ML-r2SCAN gives the neutral point defect v_Ba in CeMg2Si2-type BaPd2As2 (under barium-rich conditions) a formation energy of 4.2 eV. ML-r²SCAN+rVV10 gives monoclinic Li2YCeTe4 in P2/m a m_e* of 0.6 mₑ. ML-r2SCAN gives Ca2PtZn2Ga3 in P63/mmc a formation energy of -0.6 eV/atom. ML-r2SCAN predicts that TaPd2 on top of germanium (110) has an interfacial energy of 0.4 J/m^2.